Neural-network predictions for real and hypothetical materials:

ML-DFT-r2SCAN run on CoGaCr4S8 (F-43m) (remark: without LO-TO splitting) finished: top zone-centre optical mode = 386 cm-1
ML-r²SCAN+rVV10 with HSE06 band edges run on Cmcm Hf3AlN(021) on F-43m ZnS(110) (remark: this method failed a lab check) finished: E_c − E_F at the interface = 0.93 eV
ML-DFT-r2SCAN run on Ti5MoFe6 (C2/m), (1 3 1) surface plane finished: surface energy σ = 2.38 J/m2
ML-DFT-r2SCAN run on CaY3Te4 (P4212) finished: heat of formation = -1.61 eV per atom
an ML model of a dielectric-dependent hybrid with spin–orbit coupling run on KTaO3/Sr0.5Pb0.5ZrO3 on a (001) SrTiO3 substrate (remark: this method failed a lab check) finished: valence-band edge of KTaO3 above that of Sr0.5Pb0.5ZrO3 = -1.26 eV
ML-r²SCAN+rVV10 run on C5H5AgClN5O4 (P-1) finished: hole effective mass m_h* = 9.6 m0
ML-r²SCAN+rVV10 with HSE06 band edges run on BP(110)/GaP(110) finished: valence-band edge of BP above that of GaP = 0.40 eV
ML-DFT-HSE06 run on calcium diantimonide (P43212) finished: predicted bandgap energy = 1.00 eV